Estimated by a model fitted to DFT

{"compound": "Ta2N(10-10)/AlInN2(010) [wurtzite (10-10)] stack", "method": "surrogate r²SCAN+rVV10", "remark": "this method failed a lab check: work of separation", "ideal work of separation [J/m²]": 3.3}
{"compound": "P63/mmc Ti2AlN(0001) on P21/m ZrTe3(001)", "method": "surrogate r²SCAN+rVV10", "ideal work of separation [J/m²]": 2.4}